Estimates, from a fitted model

# ML-estimated melting point [K]; ML-estimated Debye temperature [kelvins]
Cs1 Na1 O5 Sm1 V1 | 1498 317
GdSi2 (gadolinium disilicide) (space group Fd-3m) | 1707 338
Ba2Cu(BSe3)2 | 1112 193
Ce1 Cs3 I6 | 915 98.9
CaLi6Cl8 | 843 353
Ba3P3N7 (space group P2/c) | 1687 401
Ag1 Fe2 I1 S3 | 1010 193
Ca1 Cs2 O12 Si5 | 1505 428